Output of a DFT surrogate for real and hypothetical materials (not simulated directly)

1. Ba2BiSbO6 (C2/m), Se on O's site: ML-DD-RSH-CAM (remark: further charges may be stable) (0/1-) charge transition level above the VBM 3.0 eV
2. W4PCl11 (P1): ML-HSE06 estimated E_gap 1.6 eV
3. Lu0.6Zr0.33Al0.07O1.67 glass: ML-r2SCAN (remark: a learned potential made the glass) static dielectric constant 18
4. InNbO4 (Cmcm), O monovacancy: ML-DD-RSH-CAM (remark: further charges may be stable) (1+/0) charge transition level above the VBM 4.3 eV
5. Hf4AgAlSb4(310) surface (P4/m): ML-r2SCAN surface energy per unit area 1.0 J/m2
6. Nb12InAl3 (Pmmm): ML-r2SCAN unscreened plasma frequency 3.3 eV
7. CsAu2Bi2 (P21/m): ML-HSE06 with spin-orbit coupling estimated E_gap 0.0 eV
8. silicon strontium yttrium oxynitride glass (Sr/(Si+Sr+Y) = 0.26, Y/(Si+Sr+Y) = 0.09, N/(N+O) = 0.12): ML-HSE06 (remark: a learned potential made the glass) estimated band gap including tail states 4.7 eV
9. interface between Cr(110) and CdF2(111): ML-r2SCAN+rVV10 with HSE06 band edges n-type Schottky barrier height 0.2 eV
10. Si0.51Ga0.26In0.18Zn0.05O1.73 glass: ML-r2SCAN+rVV10 (remark: a learned potential made the glass) ρ 3.8 g/cm3
11. Ta0.6Ti0.34La0.06O2.27 glass: ML-r2SCAN+rVV10 (remark: a learned potential made the glass) ρ 6.5 g/cm3
12. ZrCo2 on ZnO(10-10): ML-r2SCAN with HSE06 band edges (remark: this method failed a lab check) n-type Schottky barrier height -0.3 eV